Machine-learning estimates, not calculations

Calculations on Fm-3m Ba2MgWO6(100) on F-43m CdS(100) with ML-estimated r²SCAN+rVV10 yield a work of separation of 1.14 J/m².